Please note that all values here are machine-learned estimates of the indicated method's results, not actual calculations or measurements. Some random noise has been added.

ML-r2SCAN work of adhesion (energy per area to part the interface into relaxed surfaces, leaving the impurity where the energy is lower) for SrO-ended SrTiO3(001) (cubic perovskite structure) covered first with 7.7 O atoms per square nanometre and then with Ag(111) (remark: not checked against measurements): 0.82 J/m2.
Within ML-HSE06, the total neutral-cluster binding energy for a vacancy with one Se and two N on neighbouring lattice sites in Si (Fd-3m) comes to about 7.9 eV.
With exchange and correlation described by ML-HSE06, the neutral binding energy (referenced to the two isolated neutral defects, positive if pairing is favoured) for a defect pair in ZnTe with Hf at a site normally held by Zn next to substitutional S on the Te site is 1.0 eV.
For Au substituting for B paired with Ti at a site normally held by B at nearest-neighbour distance in cubic BN, ML-HSE06 gives the defect binding energy (pair and separate parts all uncharged, positive means bound) as about 4.14 eV.
At the ML-r2SCAN level, the work of separation (relaxed separated slabs minus the joined interface, per unit area, with the impurity on its preferred side) for a layer of Zn(0001) on a substrate of scheelite-type SrMoO4(001) with H at a dose of 1.1e15 cm^-2 sandwiched between them (remark: not checked against measurements) is about 0.0 J/m2.
Applied to one Fe atom in an interstitial position where ZrSi2 (C49) meets Si(110) (remark: an idealized interface), ML-r2SCAN gives the segregation energy (negative when the best interface site is more stable than a site inside the semiconductor) as -2.48 eV.
The predicted total cluster binding energy for a cluster of three As substituted next to a vacancy in Si (remark: all defects neutral), using ML-HSE06, is 5.1 eV.
We consider a layer of In(101) on a substrate of Al-ended AlB2(0001) (aluminium diboride structure) with N at a dose of 4.3e14 cm^-2 sandwiched between them (remark: this method has passed no lab check, and failed one on pairs that react), for which the ML-r2SCAN+rVV10 film-substrate work of separation (including relaxation, with the impurity remaining on the surface where it is more stable) is 0.88 J/m².
As for an extra C atom between lattice sites trapped by the vacancy-dopant cluster S2V in silicon (remark: all defects neutral), the binding energy of the added interstitial with ML-HSE06 comes out at 2.3 eV.
Our ML-HSE06 estimate of the defect-pair binding energy for substitutional Fe next to N on a host lattice site in Ge (remark: all defects neutral) is 1.6 eV.
For the interface segregation energy (lowest-energy interface site minus semiconductor bulk site) for the Li interstitial located at the Si(110)/WN (WC type) boundary (remark: an idealized interface), the ML-r2SCAN value is -1.2 eV.
For the Nb(110)/rock salt-type TiN(110) junction incorporating a sheet density of 4.5e14 Cl atoms per cm² (remark: not checked against measurements), the ML-r2SCAN interfacial work of separation is 0.88 J/m².
The ML-r2SCAN+rVV10 data give the relaxed work of separation (cost per unit area of detaching the film, with the impurity on the more favourable face) for CuAu(101) on HfO2(101) (tetragonal zirconia structure) with 0.21 ML of C where the two meet (remark: this method failed a lab check: a work of adhesion's change between two substrates) as about 1.0 J/m2.
